Estimates, from a fitted model

# ML-estimated formation energy [eV/atom]; ML-estimated thermal conductivity [W m⁻¹ K⁻¹]
Ba₅Ta₂SO₁₃: -3.05, 1.3
Cs₂GeTeBr₆: -1.20, 0.32
Ni3Mo2Si (P63/mmc): -0.36, 14
GaTlO₂: -1.57, 2.6
Sr(HO)₂ (P3̄m1): -2.01, 8
Hf₂MgO₅: -3.68, 7.1
HfV₆Co₂SeS₁₉: -0.86, 3.0
Er₂Se₂O (Pnma): -2.75, 2.0
Li₃SCl: -1.70, 3.3
Y2As4O13 (C2221): -2.23, 5.7
Cs5Zn24: -0.08, 17
Br9Cs3La2: -2.26, 0.50
CePt₂: -1.05, 10
FeBr₆: -0.40, 1.0
Al₃Se₄: -1.14, 2.0
La₃O₄: -3.71, 6.1
Sr₃P₂: -1.20, 1.8
YbSe₂: -1.59, 3.5
Cs₂WO₄: -2.35, 1.1
Ho₅Cd₂₄: -0.26, 36
Er₅Ga₄: -0.65, 4.1
Li2HgO2: -1.48, 4.4
Fe0.98Co0.02S1.33: -0.56, 3.7
SrLu₂O₄: -3.66, 2.6
Nd₂Ge₂O₇: -2.90, 2.2
TlV₂: 0.13, 7.1
YH₁.₈₄₃₂Cl₀.₀₇₆₈: -0.83, 29
LuTi₂: -0.05, 12
LaCe₁₅In₂Ir₁₂: -0.79, 1.5
ErFeAsO: -1.93, 3.5
Cs₂BeH₄: -0.35, 1.7
Al₂Si: 0.00, 68